Approximate values from a learned model for real and hypothetical materials.

When Tl₃Bi₂CrS₆ (C2/m) is calculated with ML-r2SCAN+rVV10 shifted to the HSE06 gap, the birefringence at long wavelengths is 0.057. When Sr₁₆Ti₉Tc₇O₄₈ (P3̄1m) is calculated with ML-r2SCAN+U shifted to the HSE06 gap, the birefringence at long wavelengths is 0.028. We ran ML-r2SCAN shifted to the HSE06 gap on LiVF₆ (C2/m) and found that its birefringence at long wavelengths is 0.0077. We ran ML-r2SCAN+U shifted to the HSE06 gap on TlNaUBr₆ (P3̄1c) and found that its birefringence at long wavelengths is 0.0076. We ran ML-r2SCAN shifted to the HSE06 gap on PrHfB12H15 (P21/c) and found that its birefringence at long wavelengths is 0.120. We ran ML-r2SCAN shifted to the HSE06 gap on K₂HfTe₃O₁₂ (R3̄m) and found that its birefringence at long wavelengths is 0.037. We ran ML-r2SCAN+rVV10 shifted to the HSE06 gap on Ba₆Ra₂SnGe₃Se₁₆ (P3̄m1) and found that its birefringence at long wavelengths is 0.0222. When Rh₂(SeO₄)₃ (R3̄c) is calculated with ML-r2SCAN+U shifted to the HSE06 gap, the birefringence at long wavelengths is 0.0189. We ran ML-r2SCAN shifted to the HSE06 gap on Na₅Tl₃GeBNO₃ (C2) and found that its birefringence at long wavelengths is 0.56. We ran ML-r2SCAN+rVV10 shifted to the HSE06 gap on ZrH4PbCl9F (P2/c) and found that its birefringence at long wavelengths is 0.080. When Cs₆V₄BN₁₂F₅ (P2₁2₁2) is calculated with ML-r2SCAN+U shifted to the HSE06 gap, the birefringence at long wavelengths is 0.183. We ran ML-r2SCAN+U+rVV10 shifted to the HSE06 gap on KCu₂MoBr₈ (P1̄) and found that its birefringence at long wavelengths is 0.40. We ran ML-r2SCAN shifted to the HSE06 gap with spin–orbit coupling on GeGa₂Te₄ (I4̄2m) and found that its birefringence at long wavelengths is 0.136. When SrAg2TiSe2S2 (C2) is calculated with ML-r2SCAN+rVV10 shifted to the HSE06 gap, the birefringence at long wavelengths is 0.161. We ran ML-r2SCAN shifted to the HSE06 gap on Cs4BaAs6O18 (P31c) and found that its birefringence at long wavelengths is 0.0128. When RhAl(GaN₂)₂ (Pbcn) is calculated with ML-r2SCAN shifted to the HSE06 gap, the birefringence at long wavelengths is 0.188.